Surrogate-model predictions

estimated r2SCAN+rVV10 predicts that Pnma Pt2Ge3(001) on P21/m NbSe3(10-1) has an interfacial work of separation of 0.81 J m-2.

estimated r2SCAN+rVV10 gives Cmcm YSi(010) on R-3m RbSmO2(10-11) (remark: this method failed a lab check: work of separation) an interfacial work of separation of 0.83 J m-2.

estimated r2SCAN+rVV10 predicts that trigonal HfTe2(0001) deposited on rhombohedral CuAlO2(01-12) (remark: this method failed a lab check: work of separation) has an interfacial work of separation of 0.4 J m-2.

estimated r2SCAN+rVV10 predicts that tetragonal BaTiO3(100) deposited on α-Li3N(11-20) has an interfacial work of separation of 2.86 J m-2.

estimated r2SCAN+rVV10 predicts that Ia-3 La2O3(110) on Pm-3m KZnF3(110) has an interfacial work of separation of 1.02 J m-2.

estimated r2SCAN+rVV10 gives tetragonal ZrSiS(001) deposited on fcc Al(100) an interfacial work of separation of 0.69 J m-2.

estimated r2SCAN+rVV10 gives I4/mmm MoSi2(110) on P-3m1 Pr2O3(0001) (remark: this method failed a lab check: work of separation) an interfacial work of separation of 1.33 J m-2.

estimated r2SCAN+rVV10 gives B2 ErMg(110) deposited on tetragonal Cr5B3(001) an interfacial work of separation of 3.77 J m-2.

estimated r2SCAN+rVV10 gives cubic LiBr(110) deposited on cubic ScAuSn(110) an interfacial work of separation of 0.58 J m-2.

estimated r2SCAN+rVV10 gives C40 TaGe2(0001) deposited on orthorhombic Ca3VN3(010) (remark: this method failed a lab check: work of separation) an interfacial work of separation of 1.77 J m-2.

estimated r2SCAN+rVV10 predicts that cubic Si(100) deposited on rhombohedral NaYS2(10-14) has an interfacial work of separation of 1.12 J m-2.

estimated r2SCAN+rVV10 gives delafossite PtCoO2(0001) deposited on trigonal TiS2(0001) (remark: this method failed a lab check: work of separation) an interfacial work of separation of 3.29 J m-2.

estimated r2SCAN+rVV10 predicts that α-Li3N(11-20) deposited on stannite Ag2ZnSnS4(110) has an interfacial work of separation of 1.44 J m-2.

estimated r2SCAN+rVV10 gives tetragonal Zr3Te(110) deposited on tetragonal Hf2Ge(211) an interfacial work of separation of 3.64 J m-2.

estimated r2SCAN+rVV10 gives rhombohedral Y2C(0001) deposited on cubic MgPd(111) an interfacial work of separation of 2.71 J m-2.

estimated r2SCAN+rVV10 gives CsCl-type TmTl(110) deposited on corundum-type Mg4Nb2O9(0001) (remark: this method failed a lab check: work of separation) an interfacial work of separation of 1.38 J m-2.